| Compound | Method | Remark | Result |
|---|---|---|---|
| In0.3125Ga0.6875As0.875P0.125/AlSb interface on a (110) InP substrate | ML-HSE06 + spin-orbit coupling | this method failed a lab check | VBO (In0.3125Ga0.6875As0.875P0.125 relative to AlSb) -0.45 eV |
| GaAs0.75P0.25/Si0.96875Ge0.03125 on GaAs(110) | ML-HSE06 + spin-orbit coupling | this method failed a lab check | VBO (GaAs0.75P0.25 relative to Si0.96875Ge0.03125) -0.01 eV |
| Ga0.875In0.125As/AlSb0.3125As0.6875 interface on a (001) InP substrate | ML-HSE06 + spin-orbit coupling | this method failed a lab check | VBO (In0.125Ga0.875As relative to AlAs0.6875Sb0.3125) 0.27 eV |
| In0.9375Ga0.0625As0.9375Sb0.0625/Zn0.625Mg0.375Se0.1875Te0.8125 on AlSb(001) | ML-HSE06 + spin-orbit coupling | this method failed a lab check | VBO (In0.9375Ga0.0625As0.9375Sb0.0625 relative to Zn0.625Mg0.375Se0.1875Te0.8125) 0.52 eV |